Learned estimates of DFT results for materials that may not exist (not first-principles results).

Ti2AuN (R-3m) / ML-r2SCAN / B_0 189 GPa